Calculated results with some random noise added

approximate HSE06 run on monoclinic HfO2 (space group P21/c), N on O's site next to Sr on Hf's site finished: (1−/3−) thermodynamic transition level above the valence band edge = 2.97 eV
approximate HSE06 run on AlN (aluminum nitride), nitrogen interstitial paired with a nitrogen interstitial (N(i)–N(i)) finished: (2+/1+) thermodynamic transition level above the valence band edge = 1.82 eV